Task: estimate the ML-HSE06 result for Cs2Nb(NO)Cl5·2H2O (space group P21/c).
Answer: estimated E_gap 3.21 eV

Task: estimate the ML-GW (G0W0 from HSE06) result for In5Si3Te9PtSe5 (space group C2/m).
Answer: estimated E_gap 1.15 eV

Q: What does ML-HSE06 give for KGaGeO4 (space group P31c)?
A: The estimated E_gap is 5.19 eV.

Q: What does ML-HSE06 give for Eu4Au3Br (space group Cmmm)?
A: The estimated E_gap is 0.00 eV.

Task: estimate the ML-GW (G0W0 from HSE06) result for Dy2SiO5 (space group C2/c) (remark: 4f levels left out).
Answer: estimated E_gap 7.80 eV

Q: What does ML-HSE06 give for Li2MgSiS4 (space group Pc)?
A: The estimated E_gap is 4.73 eV.

Q: What does ML-HSE06 give for K2SiSb4Te6S5 (space group Pmn21)?
A: The estimated E_gap is 1.24 eV.

Task: estimate the ML model of an optimally tuned hybrid with spin-orbit coupling result for Sc4Sb4(TeO4)(PO4)8(SO4)3 (space group P1).
Answer: estimated E_gap 5.69 eV

Q: What does ML-HSE06 give for Mg4ZnTe3Se2 (space group Cm)?
A: The estimated E_gap is 2.87 eV.

Q: What does ML-HSE06 give for Zn6Ni4O5F15 (space group R3m)?
A: The estimated E_gap is 0.93 eV.

Task: estimate the ML-HSE06 result for ZnNi3O4 (space group P-3m1).
Answer: estimated E_gap 3.66 eV

Task: estimate the ML-HSE06 result for ordered Mg0.8Cd0.2Te0.2Se0.8 (space group P-1).
Answer: estimated E_gap 2.60 eV

Task: estimate the ML-HSE06 result for HgTlScGeAs4 (space group P-421m).
Answer: estimated E_gap 0.19 eV

Task: estimate the ML-HSE06 result for Ca2TiSiO6 (space group P21/c).
Answer: estimated E_gap 4.42 eV

Q: What does ML-HSE06 give for RbPtI3 (space group C2)?
A: The estimated E_gap is 2.34 eV.

Task: estimate the ML-HSE06 result for Ag2ZnBr3F (space group Immm).
Answer: estimated E_gap 2.55 eV

Q: What does ML-HSE06 give for CsCaVS4 (space group P21/m)?
A: The estimated E_gap is 2.44 eV.

Q: What does ML-HSE06 give for ordered Rb0.5Na0.5SnBr3 (space group R3)?
A: The estimated E_gap is 2.70 eV.

Q: What does ML-DD-r2SCANH with spin-orbit coupling give for Ag2MgSiSe3S (space group P1)?
A: The estimated E_gap is 2.65 eV.

Task: estimate the ML-HSE06 result for Y5P4O (space group I4).
Answer: estimated E_gap 0.00 eV

Q: What does ML-HSE06 give for Mg2Ta7Ga2Sb2O4 (space group P-1)?
A: The estimated E_gap is 0.00 eV.

Task: estimate the ML model of an optimally tuned hybrid with spin-orbit coupling result for La4Y2O9 (space group P21/c).
Answer: estimated E_gap 6.05 eV

Q: What does an ML model of an optimally tuned hybrid with spin-orbit coupling give for Ca3Y2Sb4 (space group P21/c)?
A: The estimated E_gap is 0.62 eV.

Task: estimate the ML-G0W0 with spin-orbit coupling result for C8H5BrN4 (space group P21/c).
Answer: estimated E_gap 4.90 eV

Task: estimate the ML-HSE06 result for Ca2GdNbO6 (space group P6222).
Answer: estimated E_gap 4.93 eV

Task: estimate the ML-HSE06 result for CdNaF3 (space group P21/m).
Answer: estimated E_gap 5.58 eV

Task: estimate the ML-HSE06 result for Zn3Al2(GeO3)6 (space group P21/c).
Answer: estimated E_gap 4.35 eV

Q: What does ML-HSE06 give for Li2Ca3Zn2P4 (space group P1)?
A: The estimated E_gap is 1.61 eV.

Task: estimate the ML-HSE06 result for CsBi3Ga2Te4 (space group P2/m).
Answer: estimated E_gap 0.65 eV

Task: estimate the ML-GW (G0W0 from r2SCAN) result for CuTaO3 (space group R-3).
Answer: estimated E_gap 2.23 eV

Task: estimate the ML-HSE06 result for InSiAsO5 (space group P3221).
Answer: estimated E_gap 4.52 eV

Task: estimate the ML-GW (G0W0 from r2SCAN) result for Ca4Zn5O9 (space group Cmcm).
Answer: estimated E_gap 3.91 eV